A dilute Cr solute in Al (space group Fm-3m) was studied in ML-r2SCAN, where its enthalpy of solution from the pure element equals -0.38 eV.